Estimated by a model fitted to DFT

ML-predicted r2SCAN+rVV10 gives Im-3m Na(110) on P4mm BaTiO3(110) (remark: this method failed a lab check: work of separation) an ideal work of separation of 1.01 J m-2.
ML-predicted r2SCAN+rVV10 predicts that Cc Cu2GeSe3(010) on P-3m1 MgBr2(0001) has an ideal work of separation of 0.16 J m-2.
ML-predicted r2SCAN+rVV10 predicts that TbZn(111) (Pm-3m) on top of Ti3InN(111) (Pm-3m) has an ideal work of separation of 2.9 J m-2.
ML-predicted r2SCAN+rVV10 predicts that TiSi(110) (Pnma) on top of YPd3(110) (Pm-3m) has an ideal work of separation of 3.48 J m-2.
ML-predicted r2SCAN+rVV10 gives NiAl(110) (Pm-3m) on top of NiO(100) (Fm-3m) (remark: this method failed a lab check: work of separation) an ideal work of separation of 1.38 J m-2.
ML-predicted r2SCAN+rVV10 predicts that Pmc21 ScAlN2(100) [wurtzite (11-20)] on Pmn21 AgCu2PS4(010) has an ideal work of separation of 1.13 J m-2.
ML-predicted r2SCAN+rVV10 gives AgMg(110) on LiYF4(101) (scheelite structure) (remark: this method failed a lab check: a work of adhesion's change between two substrates) an ideal work of separation of 0.54 J m-2.
ML-predicted r2SCAN+rVV10 predicts that Hf(0001) on N-ended Ti3AlN(001) (antiperovskite type) (remark: this method has passed no lab check, and failed one on pairs that react) has an ideal work of separation of 3.71 J m-2.
ML-predicted r2SCAN+rVV10 gives LuIr2(110) (Fd-3m) on top of Sr3GeO(100) (Pnma) (remark: this method failed a lab check: work of separation) an ideal work of separation of 2.42 J m-2.
ML-predicted r2SCAN+rVV10 gives Pt(001) on NbB(010) (CrB type) (remark: this method has passed no lab check, and failed one on pairs that react) an ideal work of separation of 5.64 J m-2.
ML-predicted r2SCAN+rVV10 predicts that V3B4(112) (Immm) on top of KCl(100) (Fm-3m) (remark: this method failed a lab check: work of separation) has an ideal work of separation of 0.52 J m-2.
ML-predicted r2SCAN+rVV10 gives Al2TiO5(010) (Cmcm) on top of SrZrN2(10-14) (R-3m) an ideal work of separation of 1.25 J m-2.